Estimated by a model fitted to DFT

compound  theory  remark  work of separation [J/m²]
cubic TiN(100) on top of hexagonal MgTe(11-20)  estimated r2SCAN+rVV10  this method failed a lab check: work of separation  0.5
tetragonal WB(001) on top of tetragonal ZrGeO4(001)  estimated r2SCAN+rVV10  this method failed a lab check: work of separation  1.2
C2/m CoGe(100) on F-43m NbRuSb(110)  estimated r2SCAN+rVV10  this method failed a lab check: work of separation  3
Nb(110) on top of Pd2Si(0001) (Fe2P structure)  estimated r2SCAN+rVV10  this method has passed no lab check, and failed one on pairs that react  3.8
P6222 NbGe2(10-11) on P6/mmm BaAg5(11-21)  estimated r2SCAN+rVV10  -  1.9
Fd-3m Si(110) on F-43m ScPdSb(110)  estimated r2SCAN+rVV10  -  2.1
TiN(001) on top of BaWO4(001) (scheelite structure)  estimated r2SCAN+rVV10  this method failed a lab check: a work of adhesion's change between two substrates  0.8
cubic K2Te(111) on top of trigonal MgAl2C2(0001)  estimated r2SCAN+rVV10  -  0.3
I41/amd YSi2(101) on Pmn21 Cu3AsS4(010)  estimated r2SCAN+rVV10  this method failed a lab check: work of separation  2.3
tetragonal Ti2N(111) on top of rhombohedral NaInSe2(10-14)  estimated r2SCAN+rVV10  this method failed a lab check: work of separation  2.1
cubic NbRh3(110) on top of cubic Ni(100)  estimated r2SCAN+rVV10  -  4.3
Sb(0001) on top of Ta-ended TaN(10−12) (tungsten carbide structure)  estimated r2SCAN+rVV10  this method has passed no lab check, and failed one on pairs that react  2.4
tetragonal IrO2(110) on top of monoclinic Sc2Si2O7(010)  estimated r2SCAN+rVV10  this method failed a lab check: work of separation  1.1
orthorhombic HfGeTe4(010) on top of orthorhombic La2TiO5(001)  estimated r2SCAN+rVV10  -  0.6
V(110) on top of LiCl(001) (rock salt structure)  estimated r2SCAN+rVV10  this method failed a lab check: a work of adhesion's change between two substrates  0.5
Pnnm CrB4(100) on Pnma SrNbO3(010)  estimated r2SCAN+rVV10  -  3.9
monoclinic Te2O5(10-1) on top of rhombohedral RbTbS2(10-14)  estimated r2SCAN+rVV10  -  1
orthorhombic WTe2(001) on top of orthorhombic Pb3O4(110)  estimated r2SCAN+rVV10  this method failed a lab check: work of separation  0.3
I4/m Hf5Te4(110) on Pnma CaH2(011)  estimated r2SCAN+rVV10  this method failed a lab check: work of separation  0.9
Ag(001) on RuO2(101) (rutile structure)  estimated r2SCAN+rVV10  this method has passed no lab check, and failed one on pairs that react  1.4
tetragonal FeNi(101) on top of rhombohedral KLaS2(10-14)  estimated r2SCAN+rVV10  this method failed a lab check: work of separation  1.3
cubic MgAg(110) on top of tetragonal KInTe2(100)  estimated r2SCAN+rVV10  this method failed a lab check: work of separation  0.7
P6222 TaGe2(10-10) on Cmcm AgCuS(010)  estimated r2SCAN+rVV10  this method failed a lab check: work of separation  1.8
Rh(111) on top of C(001) (diamond structure)  estimated r2SCAN+rVV10  this method failed its lab check  3.9
P21/c Pt5Se4(001) on Fddd InOF(011)  estimated r2SCAN+rVV10  this method failed a lab check: work of separation  0.6
orthorhombic Cu3Al(001) on top of orthorhombic Pd7Se4(110)  estimated r2SCAN+rVV10  -  2.6
cubic GaP(110) on top of cubic Mg2Sn(110)  estimated r2SCAN+rVV10  -  0.8
NiAl(110) on top of TaN-ended Ta2N(−12−11) (ε-Fe2N structure)  estimated r2SCAN+rVV10  this method has passed no lab check, and failed one on pairs that react  3.4
I4/mcm Hf2Si(101) on P6/mmm MgB2(0001)  estimated r2SCAN+rVV10  -  4.9
Cu(111) on top of Mo2C(101) (ζ-Fe2N structure)  estimated r2SCAN+rVV10  this method has passed no lab check, and failed one on pairs that react  3.3
orthorhombic Pd2B(110) on top of orthorhombic ZrGe(001)  estimated r2SCAN+rVV10  -  2.9
C2/m Ni3Sn4(001) on R-3m LiRhO2(10-14)  estimated r2SCAN+rVV10  this method failed a lab check: work of separation  1.7